Rough figures, taken from calculations and perturbed at random

{"compound": "Si2N2O", "system": "As(N) diffusing via V(N), q = +1, orthorhombic", "method": "approximate r2SCAN", "remark": "The program warned of excitonic_instability at the lowest form or on the highest hop, so an electronic state may not be the lowest; At the highest saddle the closed shell isn't the lowest electronic state", "energy barrier for diffusion (excluding formation) (along [0 0 1]) [eV]": 4.49}
{"compound": "CdTe", "space_group": "F-43m", "system": "Al_Cd + V_Cd complex in the -1 charge state, zinc-blende", "method": "approximate HSE06", "diffusion barrier (in all three dimensions) [eV]": 1.48}